Throughout this document, values are a machine-learned model's estimates of what the named functional would produce, not calculations or measurements. Some random noise has been added.

With exchange and correlation described by ML-estimated HSE06, the neutral binding energy (referenced to the two isolated neutral defects, positive if pairing is favoured) for substitutional Fe on the Sn site in the first coordination shell of the N_i defect in SnO2 is about 2.03 eV.
Next is H on the P sublattice and one Ta atom in place of a host In atom side by side in zinc-blende InP, where ML-estimated HSE06 puts the neutral-pair binding energy at 0.8 eV.
If you need the binding energy (neutral pair relative to its separate neutral parts, positive if bound) for one Zn atom in an interstitial position paired with the N_Te substitutional defect at nearest-neighbour distance in ZnTe, ML-estimated HSE06 gives 2.0 eV.
We consider interstitial Co with Co occupying one La site as its nearest neighbour in LaAlO3, for which the ML-estimated HSE06 binding energy (energy released when two neutral defects form a neutral pair) is 2.52 eV.
For a single Al atom replacing Si and interstitial Zr side by side in SiC (F-43m) (remark: all defects neutral), the ML-estimated HSE06 pair binding energy is about 4.50 eV.
The entry for the first-neighbour pair formed by an extra Pd atom between lattice sites and an interstitial Sc atom in Y2O3 records the ML-estimated HSE06 binding energy (neutral pair relative to its separate neutral parts, positive if bound) as about 1.7 eV.
Our ML-estimated HSE06 estimate of the pair stabilization energy (energy saved by combining two neutral defects into a neutral complex) for monolayer MoSe2 with an extra B atom on the monolayer sitting right next to the C adatom is 0.2 eV.
If you need the defect-pair binding energy (all species neutral, positive for attraction) for an extra Pt atom on the monolayer and the B adatom in adjacent positions in the monolayer WSe2 lattice, ML-estimated HSE06 gives 1.27 eV.
With ML-estimated HSE06, the binding energy (energy released when two neutral defects form a neutral pair) for the first-neighbour pair formed by one Co atom in place of a host Be atom and a single Li interstitial in BeO is 1.5 eV.
Question: For the Br-on-O substitution and the La monovacancy on neighbouring sites in rhombohedral LaAlO3, what is the pairing energy (isolated neutral defects minus neutral pair, positive if bound) in ML-estimated HSE06? Answer: 6.1 eV.
With the ML-estimated HSE06 functional, the association energy (energy released on pairing, with all species neutral) for a defect pair in zinc-blende ZnSe with an interstitial C atom next to the Ni interstitial works out to 3.3 eV.
